Rough figures, taken from calculations and perturbed at random

wurtzite GaN, nearest-neighbor F_N–As_N pair by approximate HSE → pair binding energy (energy cost of separating the pair) for neutral defects 0.86 eV
B4 ZnO, nearest-neighbor Cu_Zn–Cl_O pair by approximate HSE → pair binding energy (energy cost of separating the pair) for neutral defects 0.95 eV
monoclinic Ga2O3, nearest-neighbor N_O–Be_Ga pair by approximate HSE → pair binding energy (energy cost of separating the pair) for Be_Ga^{1-} + N_O^{1-} -> (Be_Ga–N_O)^{2-} -0.96 eV
hexagonal La2O3 (P-3m1), N on O's site next to N on O's site by approximate HSE (remark: a level of N_O–N_O may be missing) → pair binding energy (energy cost of separating the pair) for N_O^{1-} + N_O^{1-} -> (N_O–N_O)^{2-} -0.33 eV
monoclinic HfO2 (P21/c), Nb on Hf's site next to a vacancy of Hf by approximate HSE (remark: the host may rearrange around Nb_Hf–v_Hf(+1); Nb_Hf–v_Hf can rearrange into a lower defect; v_Hf(+1) can rearrange into a lower defect; the host may rearrange around v_Hf(+1); a lower state of v_Hf(+1) may be missing) → pair binding energy (energy cost of separating the pair) for Fermi level at the host's own trapped hole's level -0.23 eV
zinc-blende ZnS (F-43m), nearest-neighbor Al_Zn–Al_Zn pair by approximate HSE → pair binding energy (energy cost of separating the pair) for Al_Zn^{1+} + Al_Zn^{1+} -> (Al_Zn–Al_Zn)^{2+} -0.03 eV
2H-MoS2 (P63/mmc), Cl on S's site next to W on Mo's site by approximate HSE → pair binding energy (energy cost of separating the pair) for Fermi level at the conduction band minimum -0.31 eV
anatase (TiO2), nearest-neighbor v_O–F_O pair by approximate HSE → pair binding energy (energy cost of separating the pair) for F_O^{1+} + v_O^{2+} -> (F_O–v_O)^{3+} -0.26 eV
α-Al2O3 (R-3c), nearest-neighbor Zr_Al–F_O pair by approximate HSE → pair binding energy (energy cost of separating the pair) for Fermi level at the valence band maximum 0 eV
zircon-type ZrSiO4, nearest-neighbor v_Si–v_O pair by approximate HSE (remark: the host may rearrange around v_O–v_Si(+1); v_O–v_Si can rearrange into a lower defect; the host may rearrange around v_Si(-1); v_Si can rearrange into a lower defect) → pair binding energy (energy cost of separating the pair) for v_O^{2+} + v_Si^{1-} -> (v_O–v_Si)^{1+} 4.48 eV
diamond cubic Si, nearest-neighbor Te_Si–Ge_Si pair by approximate HSE → pair binding energy (energy cost of separating the pair) for Ge_Si^{0} + Te_Si^{2+} -> (Ge_Si–Te_Si)^{2+} 0.57 eV
monoclinic ZrO2 (P21/c), nearest-neighbor Ti_Zr–Hf_Zr pair by approximate HSE → pair binding energy (energy cost of separating the pair) for neutral defects 0.24 eV
4H-SiC (P63mc), nearest-neighbor H_i–Cl_C pair by approximate HSE → pair binding energy (energy cost of separating the pair) for Cl_C^{3+} + H_i^{1-} -> (Cl_C–H_i)^{2+} 2.31 eV
sinoite (Si2N2O), nearest-neighbor H_i–N_O pair by approximate HSE → pair binding energy (energy cost of separating the pair) for N_O^{0} + H_i^{1+} -> (N_O–H_i)^{1+} 0.99 eV
zinc-blende GaP (F-43m), nearest-neighbor Si_Ga–Cd_Ga pair by approximate HSE → pair binding energy (energy cost of separating the pair) for neutral defects 2.47 eV
wurtzite AlN (P63mc), nearest-neighbor H_i–Ca_Al pair by approximate HSE → pair binding energy (energy cost of separating the pair) for Ca_Al^{1-} + H_i^{1-} -> (Ca_Al–H_i)^{2-} -0.04 eV